Approximate values from a learned model

crystal	symmetry	functional	plasma frequency [eV]
Pd2PtGa	P4/mbm	ML-r2SCAN	4.5
MnGaB (manganese gallium boride)	Pnma, orthorhombic	ML-r2SCAN	2.9
YMg2Ga2	I4/mmm	ML-r2SCAN	4.5
Er-Fe-Ag compound Er₄FeAg	F-43m, cubic	ML-r2SCAN	1.3
Y₆Zn₂Sb (yttrium zinc antimonide)	Immm, orthorhombic	ML-r2SCAN	1.4
La-Mg-Cu compound La₂₀MgCu₇	P-42₁m, tetragonal	ML-r2SCAN	1.6
Mn-Pd-Pt compound MnPd₆Pt₅	Cmmm, orthorhombic	ML-r2SCAN	5.0
VMoAlC (vanadium molybdenum aluminum carbide)	P4/mmm, tetragonal	ML-r2SCAN	4.5